# Approximate values from a learned model for known or invented materials (not first-principles results)

One iron and one germanium atom with their lattice sites swapped in Ce$_{2}$FeIr$_{4}$Ge$_{3}$ (space group P1, no. 1) (charge: 0) was studied in ML-r²SCAN, where its swap energy ΔE$_{swap}$ for two nearby atoms equals 0.52 eV.

Within ML-r²SCAN, In$_{4}$Co$_{7}$Si$_{6}$ (space group Im$\bar{3}$m, no. 229) is found to have an ω$_{p}$ of 2.28 eV.

Within ML-HSE, the (010) surface of LuAsO$_{4}$ (lutetium arsenate) (space group P2/c, no. 13) (from the bulk band edges) is found to have a VBM depth below vacuum of 9.29 eV.

Within ML-r²SCAN, Ba$_{2}$La$_{2}$Ti$_{4}$H$_{3}$O$_{9}$ (space group P6$_{3}$/mmc, no. 194) is found to have a G-modulus of 73 GPa.

La5Hf15Fe4B20 (space group P-6m2) was studied in ML-r²SCAN, where its formation energy per atom equals -0.62 eV/atom.

MoO$_{2}$F$_{2}$ (molybdenum difluoride dioxide) (space group Cc, no. 9) was studied in ML-r2SCAN+rVV10, where its predicted band gap equals 3.10 eV.

P4$_{2}$/mnm GeO$_{2}$(100) on Cmc2$_{1}$ K$_{2}$S$_{3}$(110) was studied in ML-r2SCAN+rVV10 with HSE06 band edges, where its hole barrier from the film into the substrate equals -3.14 eV.

Within ML-r2SCAN+rVV10, the I$\bar{4}$2m Cu$_{2}$CdSnS$_{4}$(001)/Pnma Ru$_{4}$Si$_{3}$(001) interface (remark: this method failed a lab check) is found to have a work per unit area to separate the interface into two free surfaces of 1.72 J m⁻².